These calculated values have been blurred a little, so none is exact

Task: estimate the approximate HSE06 result for the Al_Si-V_Si associate in 4H-carborundum (P6₃mc, #186) (remark: Al_Si–v_Si can rearrange into a lower defect; v_Si can rearrange into a lower defect).
Answer: E_b (positive means attraction) for Al_Si[-1] + V_Si[-2] -> (Al_Si–V_Si)[-3] -0.88 eV